Within ML-r²SCAN, the ZrO2/crystalline Pt3Mo interface (remark: a learned potential made the glass; this method failed a lab check) is found to have an effective work function of 4.77 eV.
Within ML-r²SCAN, crystalline AgMo on amorphous ZrO2 with 4.5 O/nm² between them (remark: a learned potential made the glass; this method failed a lab check) is found to have an effective work function of 4.40 eV.
Within ML-r²SCAN, the HfO2/crystalline Zr3WC4 interface (remark: a learned potential made the glass; this method failed a lab check) is found to have an effective work function of 4.03 eV.
Within ML-r²SCAN, the HfO2/crystalline Nb3HfC4 interface, interfacial oxygen 2 nm⁻² (remark: a learned potential made the glass; this method failed a lab check) is found to have an effective work function of 5.03 eV.
crystalline WAlC2 on amorphous HfSiO4 was studied in ML-r²SCAN (remark: a learned potential made the glass; this method failed a lab check), where its effective work function equals 4.52 eV.
Within ML-r²SCAN, TlLa on amorphous Al2O3 (remark: a learned potential made the glass; this method failed a lab check) is found to have an effective work function of 3.39 eV.
Within ML-r²SCAN, the SiO2/IrSr interface (remark: a learned potential made the glass; this method failed a lab check) is found to have an effective work function of 2.92 eV.
Within ML-r²SCAN, crystalline CuSc on amorphous ZrO2 (remark: a learned potential made the glass; this method failed a lab check) is found to have an effective work function of 3.53 eV.